ML-r2SCAN predicts that the (100) surface of Sr3BaO4 (I-43m) has a surface formation energy of 0.53 J/m^2. ML-HSE06 predicts that a LaMgAgAs2(001) slab (P-1, #2) (from the bulk band edges) has a VBM depth below vacuum of 4.45 eV. ML-r2SCAN+U gives CaP2O4 (Fd-3m, #227) (for T = 300 K) a phonon thermal conductivity of the isotopically pure crystal of 2.85 W/mK. ML-r2SCAN predicts that the point defect V_{La}^{0} in La7CO10 (P-1, #2) (La-rich regime) has a formation energy of 6.64 eV.